# ML estimates for known or invented materials (not first-principles results)

[ML-r2SCAN+rVV10] Tl(0001) on MgSiN2(100) (β-NaFeO2 structure) (remark: this method failed a lab check): work of separation = 0.96 J/m²